# A fitted model's guesses for real and hypothetical materials (not first-principles results)

ML-r²SCAN gives the InP(001)–Ti3Pd5 interface an interface energy E_int of -0.03 J/m^2.
ML-r²SCAN predicts that Ti3Au on GaAs(001) has an interface energy E_int of 0.05 J/m^2.
ML-r²SCAN predicts that the GaAs(110)–MgRh interface has an interface energy E_int of 0.19 J/m^2.
ML-r²SCAN predicts that the AlSb(110)–ZrVSi interface has an interface energy E_int of 0.75 J/m^2.
ML-r²SCAN predicts that the InAlAs2(001)–V3Pd interface has an interface energy E_int of 0.59 J/m^2.
ML-r²SCAN predicts that NbZn3 on Ge(001) has an interface energy E_int of 0.98 J/m^2.
ML-r²SCAN gives the CdTe(110)–YZn3 interface an interface energy E_int of -0.02 J/m^2.
ML-r²SCAN gives the BP(110)–NbIr interface an interface energy E_int of 1.51 J/m^2.
ML-r²SCAN predicts that HfNi2Ga on Ga2AsSb(110) has an interface energy E_int of 0.62 J/m^2.
ML-r²SCAN predicts that EuSi2 on Si(001), with segregated Ir has an interface energy E_int of 0.71 J/m^2.
ML-r²SCAN predicts that Ti3Sb on c-BN(110) has an interface energy E_int of 2.24 J/m^2.
ML-r²SCAN gives the GaSb(001)–PtGa2 interface an interface energy E_int of 0.70 J/m^2.
ML-r²SCAN gives the GaP(110)–Tm interface an interface energy E_int of -3.12 J/m^2.
ML-r²SCAN predicts that the InP(110)–Ta2Si interface has an interface energy E_int of 1.18 J/m^2.
ML-r²SCAN gives the β-Ga2O3(-201)–NiB interface an interface energy E_int of 0.86 J/m^2.
ML-r²SCAN predicts that the InGaAs2(001)–Au3In interface has an interface energy E_int of 0.43 J/m^2.
ML-r²SCAN predicts that the ZnTe(001)–NiAs2 interface has an interface energy E_int of 1.05 J/m^2.
ML-r²SCAN gives the CdTe(110)–PdZn interface an interface energy E_int of 0.88 J/m^2.
ML-r²SCAN predicts that BaSi6 on In2AsP(001) has an interface energy E_int of -0.71 J/m^2.
ML-r²SCAN gives the GaAs(110)–ScGa3 interface an interface energy E_int of 0.52 J/m^2.
ML-r²SCAN predicts that Sm on AlN(0001) has an interface energy E_int of 0.49 J/m^2.
ML-r²SCAN gives the CdTe(001)–Pt2Ge interface an interface energy E_int of 0.67 J/m^2.
ML-r²SCAN predicts that the GaN(0001)–Ca2N interface has an interface energy E_int of 0.98 J/m^2.
ML-r²SCAN predicts that the Si(111)–Pt3Sn interface has an interface energy E_int of -1.22 J/m^2.